| Crystal | Theory | Remark | Predicted Tauc bandgap Eg [eV] |
|---|---|---|---|
| amorphous aluminum yttrium silicon oxynitride (Y/(Al+Y+Si) = 0.28, Si/(Al+Y+Si) = 0.08, N/(N+O) = 0.29) | ML-r²SCAN with HSE06's shift | a learned potential made the glass; this method failed a lab check | 4.53 |
| a-Ge0.07Te0.5Se0.43 | ML-r²SCAN with HSE06's shift | a learned potential made the glass; this method failed a lab check | 0.76 |